{"compound": "N2OSSeY4", "space_group": "No. 12", "system": "(1 3 1) slab", "method": "ML-r²SCAN+rVV10", "ionization potential [eV]": 4.32}
{"compound": "Zr(0001)/LiYF4(101) (scheelite structure)", "method": "ML-r²SCAN+rVV10 with HSE06 band edges", "electron barrier [eV]": 3.09}
{"compound": "In2KO", "space_group": "R-3m", "method": "ML-HSE06", "estimated band gap [eV]": 0.00}
{"compound": "Al6La10SbV6Y", "space_group": "No. 119", "system": "(1 0 0) slab", "method": "ML-RPBE", "adsorption energy of C by RPBE [eV]": 1.21}
{"compound": "InxAl1−xAs (x = 0.125)/In0.125Ga0.875As0.6875Sb0.3125 heterojunction, strained to InP (001)", "method": "ML-HSE06+SOC", "remark": "this method failed a lab check", "hole barrier from the first layer into the second [eV]": -0.68}
{"compound": "Al2LaRuSc3Sr", "space_group": "No. 123", "method": "ML-r2SCAN", "estimated band gap [eV]": 0.00}
{"compound": "CaO3Sc2", "space_group": "No. 71", "method": "ML-r²SCAN+U", "estimated band gap [eV]": 0.00}
{"compound": "C10H8CuN2O6PV", "space_group": "P-1", "method": "ML-r²SCAN+rVV10, quasi-harmonic to first order", "mean linear thermal expansion at 300 K by r2SCAN [10⁻⁶/K]": 15.2}